Estimated by a model fitted to DFT

Crystal  Functional  Remark  Ideal work of separation [J m⁻²]
Gd2BiO2(001) (I4/mmm) on copper aluminum ditelluride (001) (I-42d)  ML-r2SCAN+rVV10  this method failed a lab check: work of separation  1.76
molybdenum phosphide (10-11) (P-6m2) on hafnium(10-11) (P63/mmc)  ML-r2SCAN+rVV10  -  4.48
P63/mmc Ti3Al(10-10) on P-3m1 SrMg2N2(10-11)  ML-r2SCAN+rVV10  this method failed a lab check: work of separation  2.13
P63/mmc Ti2AlC(0001) on R-3 CaSnO3(10-14)  ML-r2SCAN+rVV10  this method failed a lab check: work of separation  3.75
Pm-3m PdCu3(100) on Pm-3m ErMg(110)  ML-r2SCAN+rVV10  -  3.38
Cmcm FeAl6(100) on P63/mmc C(0001)  ML-r2SCAN+rVV10  -  0.29
Na(110) on In2O3(01−12) (corundum structure)  ML-r2SCAN+rVV10  this method failed a lab check: a work of adhesion's change between two substrates  1.32
BaMoO3(100) (Pm-3m) on palladium(111) (Fm-3m)  ML-r2SCAN+rVV10  -  2.24